Ca4LaO(BO3)3 (space group Cm), fluorine-for-oxygen substitution; ML-HSE06 (remark: further charges may be stable); (0/-) defect level above the top of the valence band 5.6 eV
ML BiOCl supported on TiTe2; ML-r2SCAN+rVV10 with HSE06 band edges (remark: this method failed a lab check); electron barrier height 0.3 eV
cesium thallium lead fluoride CsTlPbF6 (space group P312); ML-r²SCAN; ΔEf -2.4 eV atom⁻¹
amorphous C45H39B16 at 2.536 g/cm³; ML-r2SCAN+rVV10 (remark: a learned potential made the glass); ΔEf 0.3 eV atom⁻¹